compound & space group & method & interband ε2 (0.75 eV) \\
\hline
La$_2$CuAu$_3$Sn$_4$ & P-4m2 & ML-DFT (r2SCAN) & 30.6 \\